# Values estimated by a neural network for real and hypothetical materials (not simulated directly)

formula & method & valence offset (film less substrate) [eV] \\
\hline
BaSb2O6(10-12)/tetragonal BaTiO3(110) heterojunction, lattice match 3 & ML-r2SCAN+rVV10 with HSE06 band edges & -1.19 \\
AlGaAs2(100) [zincblende (110)]/Ba2CaWO6(001) heterojunction & ML-r2SCAN+rVV10 with HSE06 band edges & 2.78 \\